Estimated by a model fitted to DFT

tetragonal CaMoO4(001)/rhombohedral perovskite PrAlO3(01-12) interface by estimated r²SCAN+rVV10 -> work of separation 1.5 J m-2
cubic NdSe(100)/trigonal Ac2O3(0001) interface by estimated r²SCAN+rVV10 (remark: this method failed a lab check: work of separation) -> work of separation 1 J m-2
rhombohedral Pt3Te4(0001)/cubic AuZn(110) interface by estimated r²SCAN+rVV10 -> work of separation 0.9 J m-2
CrVO4-type InVO4(011)/tetragonal BaMoO4(001) interface by estimated r²SCAN+rVV10 -> work of separation 1 J m-2
hexagonal AlN(11-20)/orthorhombic Ca2Ga2O5(010) interface by estimated r²SCAN+rVV10 -> work of separation 2.5 J m-2
tetragonal Cr5B3(001)/cubic LaMg(100) interface by estimated r²SCAN+rVV10 -> work of separation 3.5 J m-2
I-42d CuGaSe2(110) on F-43m GaN(110) by estimated r²SCAN+rVV10 -> work of separation 0.9 J m-2
PbFCl-type LaSF(001)/zircon-type HfSiO4(110) interface by estimated r²SCAN+rVV10 -> work of separation 0.6 J m-2
zircon-type YVO4(100)/rhombohedral Ca2PI(0001) interface by estimated r²SCAN+rVV10 -> work of separation 0.2 J m-2
orthorhombic NiSi(001)/rhombohedral RbLaO2(10-14) interface by estimated r²SCAN+rVV10 (remark: this method failed a lab check: work of separation) -> work of separation 1.3 J m-2
tetragonal TiAlN2(001) [rock salt (100)]/CsCl-type HoMg(100) interface by estimated r²SCAN+rVV10 -> work of separation 2.2 J m-2
trigonal Ta2C(10-10)/tetragonal TiAl(001) interface by estimated r²SCAN+rVV10 -> work of separation 6.7 J m-2
trigonal La2O2S(0001)/α-BaCu2Se2(100) interface by estimated r²SCAN+rVV10 -> work of separation 1.1 J m-2
tetragonal WSi2(001)/cubic ZnSe(110) interface by estimated r²SCAN+rVV10 (remark: this method failed a lab check: work of separation) -> work of separation 0.9 J m-2
R-3m NaInSe2(01-12) on Immm K2PtS2(011) by estimated r²SCAN+rVV10 -> work of separation 0.3 J m-2
cubic Mo3Ge(100)/face-centered cubic Al(110) interface by estimated r²SCAN+rVV10 -> work of separation 3.9 J m-2
TiO2(101) (I4_1/amd)/rhombohedral RbLuSe2(0001) interface by estimated r²SCAN+rVV10 -> work of separation 0.4 J m-2
P-3m1 Ge2As2Te5(0001) on P63/mmc Sc2O2S(0001) by estimated r²SCAN+rVV10 -> work of separation 0.3 J m-2
Fd-3m YNi2(110) on I4/mcm W5Si3(110) by estimated r²SCAN+rVV10 -> work of separation 4.5 J m-2
cubic Mo3Ga(110)/monoclinic NbSb2(001) interface by estimated r²SCAN+rVV10 -> work of separation 3.9 J m-2
α-GaF3(01-12)/rhombohedral MgTiO3(01-12) interface by estimated r²SCAN+rVV10 -> work of separation 1.7 J m-2
cubic Ag2MoO4(110)/orthorhombic Na2PtO2(010) interface by estimated r²SCAN+rVV10 -> work of separation 1.7 J m-2
cubic LaP(100)/cubic HfO2(111) interface by estimated r²SCAN+rVV10 -> work of separation 0.7 J m-2
P-6m2 WC(10-10) on F-43m ZnTe(100) by estimated r²SCAN+rVV10 (remark: this method failed a lab check: work of separation) -> work of separation 0.8 J m-2